A fitted model's guesses.

With ML-r2SCAN meta-GGA, we obtain for hexagonal Sr3Mg10Al6Te8S14 (P6_3/mmc) a bulk modulus of 47 GPa.
Calculations on amorphous Fe57B33Ta4Y6 with ML-r2SCAN meta-GGA (remark: a learned potential made the glass) yield a formation energy of 0.0 eV/atom.
Calculations on a neutral In vacancy defect in tetragonal Y2Co2In (P4/mbm) (indium-rich environment) with ML-r2SCAN meta-GGA yield a formation energy of 2.2 eV.
Calculations on orthorhombic Ca3PdSi3 (Cmcm) with ML-r2SCAN meta-GGA yield an estimated band gap of 0.0 eV.
With ML-r2SCAN+rVV10, we obtain for a (0 1 0)-oriented surface of orthorhombic HgZnS2 (Pmc2_1) (from the bulk band edges) an ionization energy of 6.0 eV.
With ML-r2SCAN+rVV10 with HSE06 band edges, we obtain for a Sb substitutional on Ge in tetragonal MgCdGe2As4 (I-4) (at the defect's most favorable μ limit) (remark: further charges may be stable) a formation energy with Fermi level in mid gap of 0.7 eV.
With ML-r2SCAN+rVV10 with HSE06 band edges, we obtain for the Ru(0001)–single-layer WSi2N4 interface (remark: this method failed a lab check) an electron barrier of 1.0 eV.
With ML-r2SCAN meta-GGA, we obtain for Na2LiAgF5 (P1) (remark: without LO-TO splitting) a highest zone-center phonon of 505 cm⁻¹.
Calculations on hexagonal Mn7P4 (P-6m2) with ML-r2SCAN meta-GGA yield a bulk modulus of 110 GPa.
Calculations on the VTe2–single-layer PtSe2 interface with ML-r2SCAN+rVV10 yield a unrelaxed work of separation of 0.3 J/m².
With ML-r2SCAN+rVV10, we obtain for Pm-3m TbZn(110) on Fm-3m HfO2(111) (remark: this method failed a lab check) a work of separation of 1.6 J/m².
Calculations on the Cd(0001)/LiF(001) interface with ML-r2SCAN+rVV10 with HSE06 band edges yield an electron barrier of 5.9 eV.
With ML-r2SCAN+rVV10, we obtain for the Ca2N–single-layer WS2 interface a unrelaxed work of separation of 1.4 J/m².
With ML-HSE06 hybrid DFT, we obtain for monoclinic Ba4CdRu3O12 (C2/m) an estimated band gap of 2.0 eV.
With ML-r2SCAN meta-GGA, we obtain for a neutral Zn vacancy in ZnSiO3 (R-3) (Zn-rich) a formation energy of 6.4 eV.
Calculations on a (3 1 -1)-oriented surface of monoclinic La2N2S (C2/c) (from the bulk band edges) with ML-HSE06 hybrid DFT yield an ionization energy of 3.1 eV.
With ML-r2SCAN+U, with HSE06's ε∞, we obtain for Ba2Mn(OH)6 (P21/c) a static dielectric constant of 14.
With ML-r2SCAN+rVV10, we obtain for monoclinic Zr2Te3S3 (Pm) a shear modulus of 17 GPa.
With ML-r2SCAN meta-GGA, we obtain for trigonal Hf2ThSn4N10 (P-3m1) an estimated band gap of 0.1 eV.
With ML-r2SCAN+U, we obtain for a (1 0 1)-oriented surface of tetragonal spinel MnV2O4 (I4_1/a) (from the bulk band edges) an ionization energy of 3.5 eV.
Calculations on SnAs2O7 (C2) with ML-r2SCAN+rVV10 yield a formation energy of -1.5 eV per atom.
Calculations on Si on Al's site in ScAl3C3 (P63/mmc) with ML-DD-RSH-CAM (remark: further charges may be stable) yield a transition level above valence band (+1/0) of 0.7 eV.
Calculations on monoclinic NH4FeGaP2O8(OH) (P2_1/c) with ML-r2SCAN+U yield a hole mass of 9 m_e.
With ML-r2SCAN meta-GGA, we obtain for orthorhombic Sc2IF5 (Cmmm) an electron effective mass of 2.2 electron masses.